the interface of In₀.₉₃₇₅Al₀.₀₆₂₅As₀.₅P₀.₅ with InAs₀.₃₇₅P₀.₆₂₅, pseudomorphic on GaSb(001) was studied in ML-HSE06+SOC (remark: this method failed a lab check), where its electron barrier from In₀.₉₃₇₅Al₀.₀₆₂₅As₀.₅P₀.₅ into InAs₀.₃₇₅P₀.₆₂₅ equals -0.02 eV.
Within ML-HSE06+SOC, the interface of In₀.₂₅Ga₀.₇₅As₀.₁₈₇₅Sb₀.₈₁₂₅ with Zn₀.₅₆₂₅Cd₀.₄₃₇₅Te, pseudomorphic on AlP(001) (remark: this method failed a lab check) is found to have an electron barrier from In₀.₂₅Ga₀.₇₅As₀.₁₈₇₅Sb₀.₈₁₂₅ into Zn₀.₅₆₂₅Cd₀.₄₃₇₅Te of 0.12 eV.